About these data: all values are estimated by a machine-learned model of the named method and are neither calculated nor measured. Some random noise has been added.

As for the W-Cl pair (W$_{i}$–Cl$_{Si}$) in Si-I, the pair binding energy (neutral defects, positive means attraction) with ML-HSE06 comes out at 2.1 eV.
Property: minimum segregation energy (interface minus semiconductor interior, at the most favourable site); system: the Zr_i defect at the Si(001) face beneath a layer of CuAl (remark: an idealized interface); ML-r2SCAN value: -2.25 eV.
Entry for Be on Si's site next to Re on Si's site in diamond cubic Si (Fd-3m): ML-HSE06 binding energy (positive if they attract) (between neutral defects) = 0.8 eV.
Our ML-r2SCAN estimate of the relaxed film-substrate work of separation for the Nb(110)-on-Ti-terminated Ti2AlN(0001) interface carrying B at a dose of 2.6e14 cm^-2 (remark: not checked against measurements) is 4.9 J/m2.
When the AgMg(110)/LaScO3(100) boundary decorated with an amount of H equivalent to 0.42 ML (remark: this method failed a lab check: a work of adhesion's change between two substrates) is treated with ML-r2SCAN+rVV10, the relaxed work of adhesion is 1.1 J/m2.
Note that the ML-HSE06 interstitial trapping energy for an extra Cr atom between lattice sites bound to a vacancy with three Te on neighbouring lattice sites in Si (remark: all defects neutral) is 1.1 eV.
The table lists the ML-r2SCAN bulk-to-interface segregation energy for Co at an interstitial site at an interface site in the TaRu/Si(111) stack (remark: an idealized interface) as -2.24 eV.
Evaluating the interface segregation energy (referenced to the dopant inside the semiconductor, negative if the best interface site attracts it) for an extra vanadium atom between lattice sites at the plane of contact between Y3Si5 and SiGe(110) (remark: an idealized interface) with ML-r2SCAN gives -1.5 eV.
With the ML-r2SCAN functional, the interfacial segregation energy (energy at the preferred interface site, taking the semiconductor interior as zero) for the Sc_i defect at the interface that Si(110) forms with Er (hcp) (remark: an idealized interface) works out to about -2.82 eV.
For a system consisting of a defect pair in 1L-WS2 with Cu at a site normally held by W next to Sb occupying one W site, the ML-HSE06 binding energy (neutral pair relative to its separate neutral parts, positive if bound) is 1.15 eV.
With the ML-HSE06 functional, the binding energy of the added interstitial for the defect in Si-I made by adding H at an interstitial site to the Be3V complex (remark: all defects neutral) works out to about 2.91 eV.
Using ML-HSE06, we find that the pairing energy (isolated defects minus complex) for neutral pair from neutral constituents for the $\mathrm{V_{As}}$–$\mathrm{Au_{Ga}}$ pair in GaAs is 2.5 eV.
Next is interstitial N next to interstitial W in diamond cubic Si (Fd-3m), where ML-HSE06 puts the pairing energy (> 0 is attractive) for neutral defects at 1.7 eV.
When an interstitial Ti atom held at a vacancy decorated with three Zn on adjacent substitutional sites in diamond cubic Si (Fd-3m) (remark: all defects neutral) is treated with ML-HSE06, the interstitial-to-cluster binding energy is about 1.8 eV.
As for a pair made of Ga incorporated on the Ge sublattice and B in an interstitial position in zinc blende Si0.5Ge0.5 (an ordered alloy), the pairing energy for neutral pair from neutral constituents (energy cost of separating the pair) with ML-HSE06 comes out at 1.3 eV.
Entry for one Si atom in place of a host Ge atom at the boundary between Ge(110) and a film of Sc (remark: an idealized interface): ML-r2SCAN segregation energy per atom (most stable interface position minus a position inside the semiconductor) = 0.1 eV.
For the oxygen vacancy complexed with sodium substituting for silicon in zircon-type HfSiO₄, the complex binding energy for neutral pair from neutral constituents (energy released on pairing) at the ML-HSE06 level of theory is 7.9 eV.
The predicted binding energy of the complex for neutral defects (energy cost of separating the pair) for Co on C's site next to interstitial W in C (Fd-3m), using ML-HSE06, is 3.6 eV.
